Surrogate-model predictions

{"compound": "wurtzite AlN", "space_group": "P63mc", "system": "Sr occupying one Al site paired with Sn occupying one Al site at nearest-neighbour distance", "method": "ML-predicted HSE06", "remark": "shallow levels aren't counted", "0/-2 level relative to the VBM [eV]": 4.86}
{"compound": "orthorhombic Si2N2O", "system": "nearest-neighbor pair of Sn replacing a Si atom and a C_N substitution", "method": "surrogate HSE06", "remark": "shallow levels aren't counted", "position of the -1/-3 level above the VBM [eV]": 5.71}
{"compound": "InGaZnO4", "space_group": "P2/m", "system": "vacant O site next to a Mn_i interstitial, an ordered alloy", "method": "ML-HSE06", "remark": "shallow levels aren't counted", "+1/0 level relative to the VBM [eV]": 2.91}
{"compound": "α-Al2O3", "system": "nearest-neighbor pair of a Co_i interstitial and substitutional N on the O sublattice", "method": "estimated HSE06", "remark": "shallow levels aren't counted", "+1/0 ionization level above the VBM [eV]": 4.3}
{"compound": "β-Ga2O3", "system": "extra Be atom between lattice sites in the first coordination shell of N on the O sublattice", "method": "ML-estimated HSE06", "remark": "shallow levels aren't counted", "transition level above valence band (+3/+1) [eV]": 0.94}
{"compound": "alpha-CaF2", "system": "Zr on Ca's site next to a vacancy of F", "method": "ML-predicted HSE06", "remark": "shallow levels aren't counted", "transition level for -1/-2 relative to the VBM [eV]": 9.21}
{"compound": "diamond cubic Si", "system": "Pt on the Si site beside substitutional H on the Si sublattice", "method": "ML-estimated HSE06", "remark": "shallow levels aren't counted", "-1/-2 level relative to the VBM [eV]": 1.02}
{"compound": "β-Si3N4", "system": "K on Si's site next to interstitial O", "method": "ML-HSE06", "remark": "shallow levels aren't counted", "transition level above valence band (-2/-3) [eV]": 2.98}
{"compound": "bulk hexagonal BN", "system": "single C atom replacing N immediately neighbouring Cl at an interstitial site", "method": "estimated HSE06", "remark": "shallow levels aren't counted", "thermodynamic charge transition level (+1/0) from the valence band [eV]": 0.81}
{"compound": "monoclinic HfO2", "system": "Na_Hf-O_Hf complex", "method": "ML-predicted HSE06", "remark": "shallow levels aren't counted", "position of the -3/-4 level above the VBM [eV]": 3.91}
{"compound": "bixbyite In2O3", "system": "barium in place of one indium atom next to a V_O vacancy", "method": "ML-HSE06", "remark": "shallow levels aren't counted", "energy of the +2/+1 transition above the valence band top [eV]": 0.26}
{"compound": "4H-SiC", "system": "P on C's site next to Te on C's site", "method": "ML-estimated HSE06", "remark": "shallow levels aren't counted", "ε(+3/+1) − E_V [eV]": 2}
{"compound": "cubic Sc2O3", "space_group": "Ia-3", "system": "complex of fluorine in place of one oxygen atom and potassium at a scandium site", "method": "ML-predicted HSE06", "remark": "shallow levels aren't counted", "transition level above valence band (+1/-1) [eV]": 1.24}
{"compound": "zinc-blende GaAs", "space_group": "F-43m", "system": "Se on As's site next to interstitial Mn", "method": "ML-estimated HSE06", "remark": "shallow levels aren't counted", "transition level above valence band (+2/+1) [eV]": 0.51}
{"compound": "hafnon, HfSiO4", "system": "Be on Hf's site next to Na on Si's site", "method": "surrogate HSE06", "remark": "shallow levels aren't counted", "transition level above valence band (+1/0) [eV]": 1.16}
{"compound": "α-quartz SiO2", "space_group": "P3221", "system": "nearest-neighbor pair of phosphorus replacing a silicon atom and iron at a silicon site", "method": "estimated HSE06", "remark": "shallow levels aren't counted", "transition level for +1/0 relative to the VBM [eV]": 1.18}